ML estimates:

At the ML-r2SCAN+rVV10 level, Sc2PBr2 in bilayer form (remark: this method failed a lab check) shows an ideal work of separation of 0.237 J/m².

At the ML-r2SCAN level, a (1 1 0)-oriented surface of LiGaSi2O6 clinopyroxene in C2/c, #15 shows an IP of 8.09 eV.

At the ML-r2SCAN+D3 level, Sb0.36Se0.32Si0.21Ge0.11 glass (remark: a learned potential made the glass) shows a ΔE_form of -0.05 eV/atom.

At the ML-r2SCAN+rVV10 with HSE06 band edges level, Pt(001) on WO3(−101) shows a Schottky barrier height for electrons of 0.11 eV.

At the ML-RPBE level, a (10-11)-oriented surface of intermetallic Y6MnSn2 in P-62m, #189 shows a *OH adsorption energy ΔE from RPBE of -2.46 eV.

According to ML-r2SCAN, the scandium niobium carbide ScNbC in Imma, #74 has a bulk modulus K of 136 GPa.

According to ML-r2SCAN+D3, amorphous Sb10Ga11Se79 (remark: a learned potential made the glass) has a predicted Eg excluding tail states of 1.18 eV.

According to ML-r2SCAN with HSE06 band edges, F_O in CsClO4 in F-43m, #216 (remark: further charges may be stable) has a (+/0) donor level above the valence band of 2.50 eV.